Machine-learning estimates, not calculations

m-HfO₂, O-site C next to Hf-site Fe (C_O–Fe_Hf); surrogate HSE06 (remark: shallow levels aren't counted); transition level below conduction band (-3/-4) 1.3 eV